(001)-oriented La5CSe4 surface in I4/m, No. 87 by an ML model of the study of adsorption in HSE06+D4 (starting from r2SCAN's structures) => CO adsorption energy (HSE06+D4) -1.8 eV
(111)-oriented TiCuGa2 surface in P4/mmm, No. 123 by ML-r2SCAN meta-GGA => r²SCAN adsorption energy of N -1.2 eV
(10-14)-oriented Sr4CaSi2 surface in P63/mmc, No. 194 by an ML model of the study of adsorption in HSE06 (starting from r2SCAN's structures) => E_ads of OH (HSE06) -2.5 eV
(010)-oriented Ru2Sb3P surface in Pm, No. 6 by ML-RPBE => hydrogen adsorption energy calculated with the RPBE functional -0.3 eV
(010)-oriented La4HfSn2Mo3O7 surface in Pmm2, No. 25 by ML-RPBE => hydrogen adsorption energy calculated with the RPBE functional -0.2 eV
(110)-oriented LiZrNiIn surface in F-43m, No. 216 by ML-RPBE => E_ads of NH (RPBE) -1.2 eV
(01-1)-oriented Cu3SiO3 surface in P1, No. 1 by ML-r2SCAN meta-GGA => ΔE_OH* (r2SCAN) -0.2 eV
(100)-oriented ZrTi7N8 surface in Fm-3m, No. 225 by ML-BEEF-vdW, on RPBE's structures => adsorption energy ΔE_ads of CO calculated with the BEEF-vdW functional -0.6 eV
(01-12)-oriented Co3Si2 surface in P-3m1, No. 164 by ML-RPBE => nitrogen adsorption energy calculated with the RPBE functional 0.0 eV
Pd3Hg in Pm-3n, (211) surface by ML-BEEF-vdW, on RPBE's structures => BEEF-vdW hydrogen adsorption energy E_ads -0.4 eV
K2MgCdSb2 in P-4m2, (112) surface by ML-r2SCAN meta-GGA => ΔE_H2O* (r2SCAN) -0.8 eV
MgPdFe in F-43m, (111) surface by ML-RPBE => nitrogen adsorption energy calculated with the RPBE functional -0.2 eV
LaMo4N6 in Cmcm, (130) surface by ML-RPBE => hydrogen adsorption energy calculated with the RPBE functional -0.7 eV
(12-32)-oriented AuGeAsSr surface in R3m, No. 160 by ML-RPBE => hydrogen adsorption energy calculated with the RPBE functional -0.1 eV
(105)-oriented CsAu2Bi2 surface in I4/mmm, No. 139 by ML-RPBE => hydrogen adsorption energy calculated with the RPBE functional 0.3 eV
(0001)-oriented O3Co surface in R-3m, No. 166 by ML-RPBE => nitrogen adsorption energy calculated with the RPBE functional 1.8 eV